A fitted model's guesses for known or invented materials (not calculations):

When rhombohedral sodium cobalt gallium oxide Na4CoGa3O8 [R-3m, #166] is calculated with ML-r2SCAN+rVV10, the formation energy is -1.96 eV per atom.

We ran ML-DFT (r2SCAN) on monoclinic CsRbTlAlS4 [C2/c, #15] (remark: without LO-TO splitting) and found that its highest Γ-point phonon frequency is 471 cm^-1.

When a H_i center in hexagonal (CH4)8(CS2) [P-62m, #189] is calculated with ML-r2SCAN with HSE06 band edges (remark: further charges may be stable), the (0/+) defect level above the top of the valence band is 2.29 eV.

We ran ML-r2SCAN+rVV10 on tetragonal Na3Li2I3Br2 [I4/mmm, #139] and found that its formation energy is -1.55 eV per atom.

We ran ML-DFT (r2SCAN) on rhombohedral intermetallic KThPt4 [R-3m, #166] and found that its modulus of elasticity in shear is 43.9 GPa.

We ran ML-DFT (r2SCAN) on RaBeSiO4 [Cm] and found that its hole eff. mass is 2.59 m_0.

We ran ML-r2SCAN+rVV10 on rhombohedral Y3Ag4AsS8 [R-3m, #166] (remark: without LO-TO splitting) and found that its highest Γ-point phonon frequency is 289 cm^-1.

We ran ML-HSE06+SOC on the interface of Al0.0625Ga0.9375As0.625P0.375 with InxGa1−xAs (x = 0.875), (001) orientation, at the in-plane lattice constant of InP (remark: this method failed a lab check) and found that its Ev(Al0.0625Ga0.9375As0.625P0.375) - Ev(In0.875Ga0.125As) is -0.05 eV.

We ran ML-hybrid DFT (HSE06) on tetragonal cesium rubidium calcium arsenide CsRbCa2As2 [P4mm, #99] and found that its estimated band gap Eg is 2.11 eV.

When Ba3Ca6Al2TlN9 [P-1] is calculated with ML-DFT (r2SCAN), the electron effective mass is 0.58 m_0.

We ran ML-DFT (r2SCAN) on orthorhombic Zr16Ge6SeO3 [Fmm2, #42] and found that its modulus of elasticity in shear is 82 GPa.

When ScMgNi4Ga2 [P4/mmm] is calculated with ML-DFT (r2SCAN), the estimated band gap Eg is 0.00 eV.